Machine-learning estimates, not calculations

film of Mo2B (101) on BaZnF4 (110) / ML-predicted r2SCAN+rVV10 (remark: this method failed a lab check: work of separation) / work of separation 1.6 J/m²
P3121 GeO2(10-11) on Pnma Mg2SiO4(100) / ML-predicted r2SCAN+rVV10 / work of separation 1.4 J/m²